ML estimates for real and hypothetical materials (not calculations):

When the (10-13) surface of LaVN2 in P-31m is calculated with ML-r2SCAN meta-GGA, the adsorption energy of S by r2SCAN is -2.58 eV.

We ran ML-RPBE on a C3H9N9O2(10-1) slab in P21 and found that its adsorption energy of OH by RPBE is 1.44 eV.